# Surrogate-model predictions for materials that may not exist (not first-principles results)

[ML-r2SCAN with HSE06 band edges] tetragonal Sr₂MgMoO₆, F_O center, optimal growth conditions for forming the defect (remark: further charges may be stable): formation energy ΔE_f with the Fermi level at the center of the bandgap = -0.95 eV
[ML-r2SCAN+rVV10] monoclinic TcAuCl₆ (space group C2), (20-1) facet: surface energy per unit area = 0.15 J/m2
[ML-r2SCAN+rVV10 with HSE06 band edges] P6222 NbGe2(0001) on Fm-3m CrN(100) (remark: this method failed a lab check): n-type Schottky barrier = 0.43 eV
[ML-DFT (r2SCAN)] triclinic Na₃B₇O₁₂ (space group P-1): κ_L (avg., isotopically pure, 300 K, r2SCAN-BTE) = 1.74 W/m-K
[ML-r2SCAN with HSE06 band edges] HoNbO4 (space group C2/c), Se on O's site (remark: further charges may be stable; 4f levels left out): (0/-) CTL above the VBM = 4.42 eV
[ML-DFT (r2SCAN)] orthorhombic Y₅Pt₆ (space group Cmmm), (151) facet: E_vac − E_F = 3.46 eV
[ML-DFT (r2SCAN)] Ca2Hf2Ta2Sn4O15 (space group Cmc21): electronic part of the relative permittivity (ε_el) = 4.98
[ML-hybrid DFT (HSE06)] monoclinic GaAl₂N₃ (space group Cc), Mg_Al center (remark: further charges may be stable): (0/-) CTL above the VBM = 0.67 eV
[ML-DFT (r2SCAN)] trigonal Y₆Al₃Fe₉BiRh₁₄ (space group P-3m1): estimated E_gap = 0.00 eV
[ML-DFT (r2SCAN)] rhombohedral Ra₃Mo₂O₆N₂ (space group R-3m): electron effective mass = 1.73 m_0
[ML-r2SCAN+rVV10] amorphous As43Sb14Se43 (remark: a learned potential made the glass): Young's modulus of elasticity = 18.4 GPa
[ML-DFT (r2SCAN)] tetragonal Cr₆BiSbCN (space group I-4m2): modulus of rigidity (G) = 62 GPa
[ML-DFT (r2SCAN)] amorphous Fe₆₉Mo₂₅Co₆ (remark: a learned potential made the glass; the modulus is about 15% above a fully relaxed glass's): Young's modulus of elasticity = 155 GPa
[ML-r2SCAN with HSE06 band edges] interface between WB₂ and ZnTe(110) (remark: this method failed a lab check): n-type Schottky barrier = 0.98 eV
[ML-hybrid DFT (HSE06)] barium tetragermanate-type BaSi₄O₉ (space group P321), Al_Si center (remark: further charges may be stable): (0/-) CTL above the VBM = 0.94 eV
[ML-r2SCAN+rVV10] tetragonal SnO₂(100)/monoclinic Cu₂GeS₃(010) (remark: this method failed a lab check): work of separation W_sep = 0.86 J/m2
[ML-r2SCAN+rVV10] amorphous 56.6B₂O₃·23SiO₂·7.4Y₂O₃·13.1ZnO (remark: a learned potential made the glass): E_form = -2.66 eV/atom
[ML-DFT (r2SCAN)] monoclinic Ti₈Fe₃N₈ (space group P2₁): E_form = -1.50 eV/atom
[ML-r2SCAN, quasi-harmonic to first order] Lu2RuBa3Ge4 (space group P-4m2): average linear CTE at 300 K (r2SCAN) = 12.7 ppm/°C
[ML-DD-RSH-CAM] monoclinic W₂SeS₃ (space group Pm), Pm_W center (remark: further charges may be stable; 4f levels left out): (0/-) CTL above the VBM = 0.12 eV
[ML-DFT (r2SCAN)] Be impurity in Mo at T = 650 K: free energy of grain boundary segregation = -1.35 eV
[ML-DFT (r2SCAN)] orthorhombic MgGe₂S₃ (space group Immm): hole effective mass m_h* = 0.167 m_0
[ML-r2SCAN+rVV10] NiSi₂(110) contact to monolayer GeSe: work of separation without relaxation = 0.72 J/m2
[ML-DFT (r2SCAN)] beta-W, dilute S solute: E_sol relative to the pure solute element = 2.31 eV
[ML-DFT (r2SCAN)] rhombohedral SrLa₂O₃(TeO₃) (space group R3): electron effective mass = 2.23 m_0
[ML-HSE06 + spin-orbit coupling] In₀.₀₆₂₅Ga₀.₉₃₇₅As₀.₆₂₅Sb₀.₃₇₅/In₀.₄₃₇₅Al₀.₅₆₂₅As₀.₅P₀.₅ heterojunction grown on InSb(110) (remark: this method failed a lab check): hole barrier from the first layer into the second layer = 0.52 eV
[ML-DFT (r2SCAN)] tetragonal Li₂YbPuF₈ (space group I-4): bare plasma frequency ω_pl = 0.27 eV
[ML-DFT (r2SCAN)] orthorhombic Ti₂MgZr₅ (space group Amm2): compression modulus = 88 GPa
[ML-DFT (r2SCAN)] trigonal K₅LaIrPtO₉ (space group P312), calculated at 300 K: phonon thermal conductivity of the isotopically pure crystal = 1.85 W/m-K
[ML-hybrid DFT (HSE06)] LiSiTaO5 (space group C2/c): estimated E_gap = 5.48 eV
[ML-DFT-PBEsol] Tm4NiTe3 (space group P2/c): compression modulus = 61 GPa
[ML-DFT (r2SCAN)] orthorhombic ZnMg₃Pt₂ (space group Immm): E_form = -0.67 eV/atom